monoclinic ZrHfSr₂O₆ (space group No. 14); ML-hybrid DFT (HSE06); static relative permittivity: 30.9
rhombohedral SrCuSe₂ (space group No. 166); ML-r2SCAN+rVV10 (remark: without LO-TO splitting); maximum zone-center phonon frequency (no LO-TO splitting): 233 cm⁻¹
monoclinic BiVO₄(010) covered by β-K₂SO₄(100); ML-r2SCAN+rVV10 with HSE06 band edges; E_v(K₂SO₄) - E_v(BiVO₄): -0.38 eV
CaFe10S2O14 (space group I4mm); ML-r2SCAN+U; elastic shear modulus: 41.7 GPa
tetragonal YbFr₂Br₄ (space group No. 139); ML-r2SCAN+rVV10; effective hole mass: 35 m_e
tetragonal LiSi₂B₃ (space group No. 133); ML-r2SCAN+rVV10; estimated E_gap: 0.86 eV
P-3m1 ZrTe2(0001) on P63mc AlN(11-20), fit 3; ML-r2SCAN+rVV10 with HSE06 band edges (remark: this method failed a lab check); n-SBH: 3.91 eV
CoFe2TeSe2 (space group Pmmn); ML-DD-r2SCANH with spin-orbit coupling; estimated E_gap: 1.07 eV
NbO (space group Pm-3m), (100) surface; ML-DFT (r2SCAN); work function φ: 3.16 eV
hexagonal Ti₂BiO₆ (space group No. 189), (112̄1) facet; ML-DFT (r2SCAN); γ_surf: 0.61 J m⁻²
monoclinic W₃PdTaSe₂S₆ (space group No. 4); ML-r2SCAN+rVV10; estimated E_gap: 0.00 eV
tetragonal SnTh₂N₂ (space group No. 139); ML-DFT (r2SCAN); incompressibility: 68 GPa